Compound & Functional & Remark & Formation energy per atom [eV per atom] \\
\hline
a-Nb$_{17.8}$Ca$_{9.4}$Ti$_{6.4}$O$_{66.5}$ & ML-r2SCAN+rVV10 & a learned potential made the glass & -3.1 \\
a-Sn$_{20.3}$Si$_{10.2}$Ga$_{3.4}$O$_{66.1}$ & ML-r2SCAN+rVV10 & a learned potential made the glass & -2.1 \\